Output of a DFT surrogate for known or invented materials

CuO₃Tl (space group C2/c) by ML-r2SCAN+U shifted to the HSE06 gap → n_∞ 2.75
F₆H₁₀N₂Si₁₀Ti (space group Ibam) by ML-r2SCAN+rVV10 shifted to the HSE06 gap → n_∞ 1.99
MgMo₂N₂O₁₀ (space group P1) by ML-r2SCAN+U shifted to the HSE06 gap → n_∞ 2.00
O₇PaTiV (space group Pa3̄) by ML-r2SCAN shifted to the HSE06 gap → n_∞ 2.10
AlGaNa₄Te₄ (space group C2) by ML-r2SCAN shifted to the HSE06 gap + SOC → n_∞ 2.47
Mg2ZrO4 (space group R-3m) by ML-r2SCAN shifted to the HSE06 gap + SOC → n_∞ 1.82
Sr6TeO6F6 (space group R-3) by ML-r2SCAN shifted to the HSE06 gap → n_∞ 1.64
BaO₁₂P₄Rb₂ (space group I4̄) by ML-r2SCAN shifted to the HSE06 gap + SOC → n_∞ 1.555
H₂I₄NbTl₂ (space group C2/m) by ML-r2SCAN+rVV10 shifted to the HSE06 gap → n_∞ 2.53
Dy₂Ge₃MgO₉ (space group P312) by ML-r2SCAN shifted to the HSE06 gap → n_∞ 1.89
Ag₃Cr₃Se₈Ti (space group R3̄m) by ML-r2SCAN shifted to the HSE06 gap → n_∞ 3.61
C₂₂H₄₀N₆CdCl₂ (space group P1̄) by ML-r2SCAN+rVV10 shifted to the HSE06 gap → n_∞ 1.67